Rough figures, taken from calculations and perturbed at random.

Turning to a vacancy on the N sublattice neighboring C substituting for Ga in wurtzite GaN (remark: C_Ga–v_N can rearrange into a lower defect), the approximate HSE06 hybrid DFT metastable (4+/3+) level relative to the valence band maximum amounts to about 0.7 eV.
The table lists the approximate HSE06 hybrid DFT metastable (3-/4-) level relative to the valence band maximum for a vacancy on the Si sublattice neighboring Zr substituting for Si in α-quartz SiO2 (#154) (remark: Zr_Si–v_Si(-4) can rearrange into a lower defect; Zr_Si–v_Si(-4) has rearranged away from the named sites; Zr_Si–v_Si(-4) may not be converged; Zr_Si–v_Si can rearrange into a lower defect) as about 5.43 eV.
Based on approximate r2SCAN meta-GGA, the metastable (+/0) level relative to the valence band maximum for a vacancy on the Cd sublattice neighboring As substituting for Te in zinc blende CdTe (#216) (remark: the host may rearrange around As_Te–v_Cd(0); As_Te–v_Cd can rearrange into a lower defect) is estimated at about 0.1 eV.
For H at an interstitial site neighboring Al substituting for Hf in o-HfO2 (#29), the metastable (0/-) level relative to the valence band maximum expected from approximate r2SCAN meta-GGA is about 4.9 eV.
